A fitted model's guesses for possibly hypothetical materials (not calculations)

With ML-r2SCAN+rVV10, we obtain for amorphous (Y2O3)0.84(Al2O3)0.16 (remark: a learned potential made the glass) a density of 4.87 g/cm³.
Calculations on amorphous W67Ta27Nb6 with ML-DFT-r2SCAN (remark: a learned potential made the glass) yield a density of 16.43 g/cm³.